BL TiTeSe; ML-r2SCAN+rVV10 (remark: this method failed a lab check); separation energy per unit area: 0.331 J/m^2
BL FeTeS; ML-r2SCAN+rVV10 (remark: this method failed a lab check); separation energy per unit area: 0.445 J/m^2
BL TiSeS4; ML-r2SCAN+rVV10 (remark: this method failed a lab check); separation energy per unit area: 0.281 J/m^2
BL Hf2PS2; ML-r2SCAN+rVV10 (remark: this method failed a lab check); separation energy per unit area: 0.324 J/m^2
BL In2Te5; ML-r2SCAN+rVV10 (remark: this method failed a lab check); separation energy per unit area: 0.283 J/m^2
BL MoO3; ML-r2SCAN+rVV10 (remark: this method failed a lab check); separation energy per unit area: 0.381 J/m^2
BL AgAsP2S6; ML-r2SCAN+rVV10 (remark: this method failed a lab check); separation energy per unit area: 0.259 J/m^2
bilayer NbCoTe2; ML-r2SCAN+rVV10 (remark: this method failed a lab check); separation energy per unit area: 0.372 J/m^2
BL TaTe4I; ML-r2SCAN+rVV10 (remark: this method failed a lab check); separation energy per unit area: 0.289 J/m^2
BL NiBr2; ML-r2SCAN+rVV10 (remark: this method failed a lab check); separation energy per unit area: 0.220 J/m^2
BL V2Te6I; ML-r2SCAN+rVV10 (remark: this method failed a lab check); separation energy per unit area: 0.312 J/m^2
BL CaMgTi2S6; ML-r2SCAN+rVV10 (remark: this method failed a lab check); separation energy per unit area: 0.326 J/m^2